{"compound": "Nb (110) on a Ta2O5 (100) substrate", "method": "ML-r2SCAN+rVV10", "remark": "this method failed a lab check", "work of separation [J/m²]": 2.4}
{"compound": "Na8Ba3SrMg4(PO4)8", "space_group": "P-1, No. 2", "method": "ML-r2SCAN meta-GGA", "hole mass [m_e]": 12}
{"compound": "BiGaO3", "space_group": "R3c, No. 161", "system": "Ga-on-Bi antisite defect, in the growth environment that most promotes this defect", "method": "ML-r2SCAN with HSE06 band edges", "remark": "further charges may be stable", "formation energy with Fermi level in mid gap [eV]": 2.1}
{"compound": "YGe (010) on a NiO (100) substrate", "method": "ML-r2SCAN+rVV10", "remark": "this method failed a lab check", "work of separation [J/m²]": 1.9}
{"compound": "Zr2WRe3", "space_group": "R-3", "system": "(0001) surface", "method": "ML-r2SCAN meta-GGA", "surface energy [J/m²]": 3.0}
{"compound": "ClF", "space_group": "P21/c", "system": "neutral F vacancy, F-rich", "method": "ML-r2SCAN meta-GGA", "formation energy [eV]": 1.8}
{"compound": "Sc2InGaS6", "space_group": "Cc, No. 9", "method": "ML-HSE06 with spin-orbit coupling where it matters, averaged at 300 K, over all directions", "mean hole mass in HSE06 [mₑ]": 1.2}
{"compound": "Rb2PbCl6", "space_group": "Fm-3m", "system": "at 300 K", "method": "ML-r2SCAN+rVV10", "isotopically pure lattice thermal conductivity [W/(m K)]": 0.5}
{"compound": "Nb3CuC2", "space_group": "P63/mmc, No. 194", "system": "(10-10)-oriented surface", "method": "ML-RPBE", "adsorption energy of C by RPBE [eV]": 1.5}
{"compound": "a-Al0.84La0.16Ox", "method": "ML-r2SCAN+rVV10", "remark": "a learned potential made the glass", "density [g/cm³]": 3.8}
{"compound": "Sc5Ag9", "space_group": "P4/mmm, No. 123", "method": "ML-r2SCAN meta-GGA", "estimated band gap [eV]": 0.0}
{"compound": "Y2Ge", "space_group": "P-62m, No. 189", "system": "(21-30)-oriented surface", "method": "ML-r2SCAN meta-GGA", "work function [eV]": 3.0}
{"compound": "Ba2YAmO6", "space_group": "Fm-3m, No. 225", "method": "ML-r2SCAN meta-GGA", "static dielectric constant": 28}
{"compound": "Be4ZrO6", "space_group": "I-42d", "method": "ML-r2SCAN meta-GGA", "electronic permittivity by r2SCAN": 3.6}
{"compound": "MnMoO4", "space_group": "I41md", "system": "(105) surface", "method": "ML-r2SCAN+U", "work function [eV]": 5.5}
{"compound": "Ba2InNbO6", "space_group": "Fm-3m", "system": "K on Ba's site", "method": "ML-DD-RSH-CAM", "remark": "further charges may be stable", "transition level above valence band (0/-1) [eV]": 1.3}
{"compound": "a-Se0.58Sb0.25Si0.17", "method": "ML-r2SCAN+D3", "remark": "a learned potential made the glass", "formation energy [eV/atom]": -0.3}
{"compound": "MgAl2Br8", "space_group": "Pc, No. 7", "method": "ML-r2SCAN+rVV10", "shear modulus [GPa]": 7}
{"compound": "a-Si0.68B0.21Na0.07Ca0.04O1.75", "method": "ML-r2SCAN+rVV10", "remark": "a learned potential made the glass", "formation energy [eV/atom]": -2.9}
{"compound": "SrSi2", "space_group": "P-3m1, No. 164", "system": "(10-11)-oriented surface", "method": "ML-r2SCAN meta-GGA", "work function [eV]": 3.4}
{"compound": "1L α-In2Se3 (octahedral In down) contacted by TiTe2", "method": "ML-r2SCAN+rVV10 with HSE06 band edges", "remark": "this method failed a lab check", "electron barrier [eV]": -0.1}
{"compound": "bcc Cr", "system": "dilute-limit Ag incorporation", "method": "ML-r2SCAN meta-GGA", "heat of solution from its element [eV]": 1.9}
{"compound": "largely disordered W3Lu/amorphous SiO2 interface", "method": "ML-r2SCAN meta-GGA", "remark": "a learned potential made the glass; this method failed a lab check", "effective work function [eV]": 3.7}
{"compound": "CsRbLa2Pd2O8", "space_group": "P21", "method": "ML-r2SCAN meta-GGA", "estimated band gap [eV]": 0.9}